Surrogate-model predictions

crystal	space group	case	theory	result
monoclinic HfO2	-	Be in place of one Hf atom paired with Nb at a Hf site	surrogate HSE06	binding energy (attraction positive) for Be_Hf(-2) + Nb_Hf(0) → Be_Hf–Nb_Hf(-2) 0.22 eV
SiC	P63mc	migration of interstitial Ti, 4H, charge +3	ML-estimated r2SCAN	kinetic barrier to long-range diffusion 2.71 eV